According to ML-r2SCAN+rVV10 with HSE06 band edges, Sr2TiO4(001) (I4/mmm)/Ca4P2O(001) (I4/mmm) has a valence band offset of Sr2TiO4 with respect to Ca4P2O of -2.60 eV. At the ML-r2SCAN+rVV10 with HSE06 band edges level, CaWO4(101) (I4_1/a)/ZnO(11-20) (P6_3mc) shows a valence band offset of CaWO4 with respect to ZnO of -0.93 eV. At the ML-r2SCAN+rVV10 with HSE06 band edges level, Fm-3m LiCl(100) on Cmcm La3TaO7(100) shows a valence band offset of LiCl with respect to La3TaO7 of -1.42 eV. According to ML-r2SCAN+rVV10 with HSE06 band edges, R3c BiFeO3(11-20) on P4/nmm BiOF(001) has a valence band offset of BiFeO3 with respect to BiOF of 0.83 eV. According to ML-r2SCAN+rVV10 with HSE06 band edges, Na2S(111) (Fm-3m)/AlNbO4(20-1) (C2/m) has a valence band offset of Na2S with respect to AlNbO4 of 1.29 eV. At the ML-r2SCAN+rVV10 with HSE06 band edges level, Bi2O2Se(101) (I4/mmm)/La2O3(0001) (P-3m1), coincidence cell 2 shows a valence band offset of Bi2O2Se with respect to La2O3 of 1.49 eV. At the ML-r2SCAN+rVV10 with HSE06 band edges level, I-42d CuInTe2(103) on P63/mmc MoS2(0001) shows a valence band offset of CuInTe2 with respect to MoS2 of 0.66 eV. At the ML-r2SCAN+rVV10 with HSE06 band edges level, P-3m1 MgI2(0001) on Amm2 BaTiO3(100) shows a valence band offset of MgI2 with respect to BaTiO3 of 0.52 eV.